Estimates for ideal, clean interfaces

formula, functional, remark, W_sep [J/m^2]
CuAu(101)–FeB-type ZrSi(210) interface, ML-predicted r2SCAN+rVV10, "this method has passed no lab check, and failed one on pairs that react", 2.8
Pm-3m HfRu(111) on Fm-3m HgF2(111), ML-predicted r2SCAN+rVV10, this method failed a lab check: work of separation, 3.61
P63mc BeO(10-10) on P4bm Ba2TiSi2O8(100), ML-predicted r2SCAN+rVV10, -, 1.08
F-43m ZnS(110) on Pnma NaMgF3(001), ML-predicted r2SCAN+rVV10, -, 0.74
Ta4AlC3(0001)/CoPt(101) interface, ML-predicted r2SCAN+rVV10, -, 5.12
Nb(110)/MgTe(11-20) interface, ML-predicted r2SCAN+rVV10, this method failed a lab check: work of separation, 1.52
MgPd(111)/Ar(100) interface, ML-predicted r2SCAN+rVV10, this method failed a lab check: work of separation, 0.19
P4/mbm Mo3B2(100) on Fm-3m Li2Se(110), ML-predicted r2SCAN+rVV10, this method failed a lab check: work of separation, 1.65
Pd3Sn(111)/Ti3Ge(101) interface, ML-predicted r2SCAN+rVV10, -, 3.42
Ca(001)–rock salt-type BaO(001) interface, ML-predicted r2SCAN+rVV10, this method failed a lab check: a work of adhesion's change between two substrates, 0.87
Au(001) on LaAlO3(10−10) (rhombohedral perovskite structure), ML-predicted r2SCAN+rVV10, this method failed a lab check: a work of adhesion's change between two substrates, 0.83
P4/mmm FePt(001) on Pm-3m Po(100), ML-predicted r2SCAN+rVV10, -, 2.5
PdSi(011)/CaS(100) interface, ML-predicted r2SCAN+rVV10, this method failed a lab check: work of separation, 0.73
Ta2B(211)/Mg3NF3(100) interface, ML-predicted r2SCAN+rVV10, this method failed a lab check: work of separation, 1.5
Ga4GeO8(001)/hexagonal MoTe2(0001) interface, ML-predicted r2SCAN+rVV10, -, 0.38
HfIr3(100)/Ba5Sb4(100) interface, ML-predicted r2SCAN+rVV10, this method failed a lab check: work of separation, 3.05
ScPd3(100)/PdCoO2(0001) interface, ML-predicted r2SCAN+rVV10, -, 4.53
Cr(111)/TiRe(111) interface, ML-predicted r2SCAN+rVV10, -, 6.52
LaZn5(10-10)/Ni2B(110) interface, ML-predicted r2SCAN+rVV10, -, 3.84
TaRu(101)/NbSe2(0001) interface, ML-predicted r2SCAN+rVV10, -, 2.34
Pt(111)/NdPdBi(110) interface, ML-predicted r2SCAN+rVV10, this method failed a lab check: work of separation, 3.05
SrTiO3(110)/Sr2PdO3(001) interface, ML-predicted r2SCAN+rVV10, -, 0.76
Cu3VSe4(100)/cubic PbTiO3(100) interface, ML-predicted r2SCAN+rVV10, -, 0.97
FeNi(001)/InP(110) interface, ML-predicted r2SCAN+rVV10, this method failed a lab check: work of separation, 2.4